film of hexagonal Hf5Ge3(10-10) on cubic CeO2(111) by ML-r²SCAN+rVV10 with HSE06 band edges (remark: this method failed a lab check) → electron barrier height 0.73 eV